Rough figures, taken from calculations and perturbed at random

4H-SiC, F occupying one C site paired with an empty Si lattice site at nearest-neighbour distance | approximate HSE06 | transition level below conduction band (+2/+1): 2.32 eV
HfO2 in Pca21, +1 state of Ru in interstitial configuration, polar orthorhombic, unpaired electrons: 1 | approximate HSE06 | kinetic barrier to long-range diffusion (along [0 0 1]): 2.83 eV